Formula & Symmetry & Theory & Conduction-band effective mass [m_0] \\
\hline
orthorhombic Sr₃P₄ & Fdd2 & ML-r2SCAN+rVV10 & 0.69 \\
orthorhombic ordered GeTe₀.₂₅Se₀.₇₅ & Pmn2₁ & ML-r2SCAN & 0.276 \\
monoclinic C₁₆H₁₀O₄ & P2₁/c & ML-r2SCAN+rVV10 & 4.2 \\
hexagonal Ta₂O₅ & P6₃/mmc & ML-r2SCAN & 0.90 \\
tetragonal ordered Sr₀.₅Ca₀.₅MgF₄ & I-42m & ML-r2SCAN & 0.55 \\
rhombohedral Zr₃PrF₁₅ & R3m & ML-r2SCAN & 15.4 \\
rhombohedral TiAl₃Na₂Cs₃F₁₈ & R3m & ML-r2SCAN & 48 \\
CoOF & Pmmn & ML-r2SCAN+U & 1.67 \\